Estimates for ideal, clean interfaces

compound & theory & remark & work of separation W$_{sep}$ [J m⁻²] \\
\hline
rhombohedral Ni$_3$Se$_2$(10$\bar{1}$1) grown on monoclinic Ir$_4$Si$_5$(001) & estimated r2SCAN+rVV10 & - & 1.94 \\
cubic PdCu$_3$(111) grown on trigonal PbSb$_2$O$_6$(11$\bar{2}$0) & estimated r2SCAN+rVV10 & this method failed a lab check: work of separation & 1.58 \\
cubic Co(111) grown on hexagonal Ru(10$\bar{1}$0) & estimated r2SCAN+rVV10 & - & 4.58 \\
cubic InAs(110) grown on hexagonal WS$_2$(0001) & estimated r2SCAN+rVV10 & - & 0.24 \\
cubic Mo(110) grown on orthorhombic TlF(100) & estimated r2SCAN+rVV10 & this method failed a lab check: work of separation & 0.82 \\
orthorhombic CaH$_2$(001) grown on orthorhombic SrY$_2$O$_4$(100) & estimated r2SCAN+rVV10 & - & 1.23 \\
cubic CoSi(111) grown on monoclinic Pt$_6$Si$_5$(001) & estimated r2SCAN+rVV10 & - & 3.97 \\
P21/m Ta2Se3(10-1) on P2/c ScNbO4(010) & estimated r2SCAN+rVV10 & this method failed a lab check: work of separation & 0.34 \\
Fm-3m RbCl(100) on P42/mnm SnO2(110) & estimated r2SCAN+rVV10 & - & 0.51 \\
hexagonal MoSe$_2$(0001) grown on trigonal HfS$_2$(0001) & estimated r2SCAN+rVV10 & - & 0.31 \\
cubic TmMg(100) grown on tetragonal PdHg(101) & estimated r2SCAN+rVV10 & - & 2.94 \\
cubic CdSe(110) grown on tetragonal AgAlTe$_2$(110) & estimated r2SCAN+rVV10 & - & 0.89 \\
cubic YNi$_2$(111) grown on cubic NdSe(100) & estimated r2SCAN+rVV10 & - & 1.87 \\
C2/m Pt3Si(110) on P4/mmm CoPt(001) & estimated r2SCAN+rVV10 & - & 4.27 \\
orthorhombic BaCO$_3$(001) grown on trigonal CaO$_2$H$_2$(0001) & estimated r2SCAN+rVV10 & - & 0.6 \\
monoclinic Pt$_6$Si$_5$(001) grown on monoclinic NbSb$_2$(10$\bar{1}$) & estimated r2SCAN+rVV10 & - & 1.86 \\
tetragonal Co$_2$B(211) grown on tetragonal IrO$_2$(101) & estimated r2SCAN+rVV10 & - & 3.22 \\
F-43m LuNiSb(110) on F-43m ScAuSn(110) & estimated r2SCAN+rVV10 & - & 3.3 \\
trigonal Sm$_2$O$_2$Se(01$\bar{1}$1) grown on orthorhombic YScO$_3$(001) & estimated r2SCAN+rVV10 & - & 1.33 \\
orthorhombic Zr$_2$Se(100) grown on tetragonal Th$_2$N$_2$Te(101) & estimated r2SCAN+rVV10 & this method failed a lab check: work of separation & 0.78 \\
hexagonal TaS$_2$(0001) grown on cubic YPd$_3$(110) & estimated r2SCAN+rVV10 & - & 2 \\
orthorhombic Hf$_3$AlN(001) grown on rhombohedral Ni$_3$C(01$\bar{1}$2) & estimated r2SCAN+rVV10 & - & 4.44 \\
tetragonal Ba$_2$Nb$_5$O$_9$(001) grown on cubic PrB$_6$(111) & estimated r2SCAN+rVV10 & - & 1.13 \\
cubic Na(110) grown on orthorhombic NiSb$_2$(110) & estimated r2SCAN+rVV10 & - & 1.3 \\